Estimates, from a fitted model

Columns: ML-estimated bulk modulus [GPa]; ML-estimated enthalpy of formation [eV/atom]
Sb2As0.7Ge0.3 | 43.7 -0.02
NaCdZn0.4Mg1.6F7 | 71 -3.18
NiS2O7 | 49.0 -1.46
Y0.02Bi0.5Sb1.5Pd2.98 | 118 -0.47
PtF2 | 106 -1.22
P4/mmm CuEu(FeAs)4 | 77 -0.41
Rb3PbI5 | 10.0 -1.30
AlAs0.98Sb0.02 | 74 -0.58
SrTi(SiO3)3 | 119 -3.23
Pmma B2CLi | 115 -0.35
Ca0.93Sr0.07CO3 | 70 -2.53
Sr9V4Cu9N6O19 | 90 -1.87
CuGe2Sb3 | 60 0.03
CsTaZr3N6 | 130 -1.51
Na8TiS6 | 30.8 -1.36
TiGeO4 | 215 -2.60